Estimates for ideal, clean interfaces

TaNi₂ (001) covered by dizirconium silicide (001) by ML-r²SCAN+rVV10 -> work of separation W_sep 4.3 J m⁻²
trichromium silicide (100) covered by titanium disilicide (010) [Cmcm] by ML-r²SCAN+rVV10 -> work of separation W_sep 3.9 J m⁻²